Estimates, from a fitted model

For each compound: ML-estimated dielectric constant ε_∞; ML-estimated thermal conductivity [W m⁻¹ K⁻¹]; ML-estimated E_g [eV]; ML-estimated modulus of compression [GPa]
Mg₃K₂Te₄: 4.7, 1.3, 3.1, 22.4
SbN: 10, 12, 1.4, 51
Zn₄Mn₃Se₂S₅: 5.6, 2.8, 3.0, 61
Eu0.9Ba0.1O: 7.0, 1.9, 1.2, 102
Mo₃Sr₂O₈: 5.5, 5.0, 0.9, 133
Mo₂Mn₁₁N₂₅: 8, 9, 1.7, 102
CuF (copper monofluoride): 3.4, 2.3, 2.6, 62
Eu₃F₇GdSe: 3.0, 1.7, 2.9, 74
Ta₂La₃RbO₁₀: 4.1, 1.4, 4.4, 99
NbCsS₂O₇: 3.2, 1.5, 3.8, 22.1
CdCuAgAsSe₄: 10, 0.74, 1.2, 52
Mg3CIBr6: 3.4, 1.0, 4.0, 16.3
SeO (selenium monoxide): 4.5, 3.7, 3.1, 18.6
Mg₃Pr₄O₁₀: 4.2, 3.0, 4.6, 146
Fe₆HgI₃Cl₃O₇: 4.9, 2.3, 1.8, 34.4
Ba₂GeO₄ (dibarium germanate) (space group No. 139): 3.5, 2.2, 5.0, 77
Zn₄EuCl₁₂ (space group No. 204): 3.1, 1.1, 3.1, 21.0
Pb₀.₀₉Sn₀.₉₁Te (space group No. 225): 45, 2.6, 0.14, 39.1
PbTi₀.₂Sn₀.₈O₃: 5.5, 1.8, 3.5, 106
NiIn₂Te₄: 12, 1.4, 0.61, 28.8
InAlCdSe₄: 6.0, 1.5, 2.4, 37.6
Pd₀.₉Co₀.₁O: 11, 9, 0.8, 195
KCa₄B₃N₆: 3.8, 4.2, 3.5, 82
CsCoO3: 3.9, 1.7, 1.5, 26.7